- La8MgZn7Si8 (space group Ima2): ML-DFT-r2SCAN Q_LSP (−ε′/ε″) at 633 nm 0.00
- BaPt2In (space group P63/mmc): ML-DFT-r2SCAN Q_LSP (−ε′/ε″) at 633 nm 0.41